Cu6Fe2SiS8 (P-4m2), at 300 K / ML-r2SCAN meta-GGA / 50% quantile of the κ_L-weighted phonon frequency distribution 35.3 1/cm